4H-SiC(0001̄) covered by NbIr / ML-r2SCAN with HSE06 band edges (remark: this method failed a lab check) / electron injection barrier 1.1 eV
SnMo₂O₈ (#164), at 300 K / ML-DFT (r2SCAN) / lattice thermal conductivity without isotope scattering 4 W/m-K
CuFe₅N₄ (#36) / ML-DFT (r2SCAN) / modulus of rigidity (G) 55 GPa
Sc3Al3Mo2C6 (Cmcm) / ML-DFT (r2SCAN) / ħω_p 1.9 eV
Pnma SrRuO3(100) on R-3m Ba2NF(10-14) / ML-r2SCAN+rVV10 with HSE06 band edges (remark: this method failed a lab check) / electron injection barrier 1.0 eV
Cd2SnO4 (Pnma) / ML-hybrid DFT (HSE06) / predicted bandgap energy 2.0 eV
PdCu₆Au₅ (#123) / ML-DFT (r2SCAN) / formation energy -0.1 eV atom⁻¹
In2ThO4 (P4/mmm) / ML-DFT (r2SCAN) / bulk modulus B_0 123 GPa